These calculated values have been blurred a little, so none is exact

compound	space group	system	theory	remark	result
Hf0.5Zr0.5O2 in hafnia's polar orthorhombic form, with Hf and Zr in alternate (001) planes	-	complex of gallium in place of one hafnium atom and magnesium at a hafnium site	approximate HSE06	the host may rearrange around Ga_Hf–Mg_Hf(+2); the host may rearrange around Ga_Hf(+1); the host may rearrange around Mg_Hf(+1); a lower state of Mg_Hf(+1) may be missing	complex binding energy with E_F at the host's own trapped hole's level 1.09 eV
monoclinic HfO2	P21/c	substitutional Zr on the Hf sublattice beside Sr on the Hf site	approximate HSE06	the host may rearrange around Sr_Hf–Zr_Hf(+1); the host may rearrange around Sr_Hf(+1)	binding energy for Sr_Hf(+1) + Zr_Hf(0) → Sr_Hf–Zr_Hf(+1) 0.08 eV
cubic In2O3	-	Al on In's site next to interstitial H	approximate HSE06	-	binding energy evaluated at mid-gap 0.47 eV
hafnon, HfSiO4	-	F substituting for O paired with Si substituting for Hf	approximate HSE06	-	complex binding energy, F_O(+1) + Si_Hf(-1) → F_O–Si_Hf(0) 1.89 eV
diamond	-	O at a site normally held by C with the N-on-C substitution as its nearest neighbour	approximate HSE06	-	energy gain upon N_C(+1) + O_C(0) → N_C–O_C(+1) 3.05 eV
litharge-type SnO	-	F_O-Ga_Sn complex	approximate HSE06	-	binding energy (positive if they attract) (between neutral defects) 0.94 eV
4H-SiC	-	nearest-neighbor pair of interstitial nitrogen and arsenic substituting for silicon	approximate HSE06	N_i can rearrange into a lower defect	reaction energy gain for As_Si(+1) + N_i(0) → As_Si–N_i(+1) 0.39 eV
m-ZrO2	-	Sr substituting for Zr paired with Ta at a Zr site	approximate HSE06	-	complex binding energy with E_F at the conduction band's bottom 0.24 eV